Approximate values from a learned model for materials that may not exist (not calculations)

At the ML-r2SCAN+rVV10 level, a (321) slab of V5GeSb2 (space group I4/mcm) shows a work function Φ of 4.26 eV.
According to ML-r2SCAN, PoIrO4 (space group Pm) has a shear modulus of 64 GPa.
According to ML-r2SCAN, Co3RuAl4 (space group R-3m) has an ωp of 4.42 eV.
According to ML-r2SCAN0, Cu2AuF5 (space group Cmcm) has an estimated bandgap energy of 2.49 eV.